Formula  Method  Remark  Density [g/cm3]
amorphous As18Ge22P10Te50  ML-r2SCAN+rVV10  a learned potential made the glass  5.16
amorphous 54TiO2–28MgO–18ZrO2 (mol%)  ML-r2SCAN+rVV10  a learned potential made the glass  4.09
amorphous Al45Si41B14 oxide  ML-r2SCAN+rVV10  a learned potential made the glass  2.48
amorphous Si92Hf8 oxynitride with 50% N  ML-r2SCAN+rVV10  a learned potential made the glass  3.31